Estimates, from a fitted model

For each compound: ML-estimated bandgap [electronvolts]; ML-estimated static relative permittivity
GdCd3.98Ba0.02La3O10 3.54 22.5
SiSe5 1.79 8.9
La2TiNi0.95Si0.05O6 2.43 27.0
Ba5Ni4Se21Sm8 0.94 18.9
Nb1.8P0.2PdS6 1.03 15.9
Li2Cd0.94GeHg0.06S4 3.07 8.1
HgGa0.2Al0.8SbSe (R3m) 0.78 17.5
YCdAgSe3 1.87 13.4
HgH2NO2F2 4.03 7.0
Zn0.7Mn0.3S 3.41 8.6
HgAgInS3 1.66 12.7
trigonal TlPO2 (P-3m1) 3.28 13.9
CuH2IrO4 (R-3) 1.43 9.2
Cu3CdO6H6Cl2 2.83 7.1
AgScSe1.9S0.1 1.34 20.8
Ba1.2Ca2.8Pd3S9Cl2 1.41 12.0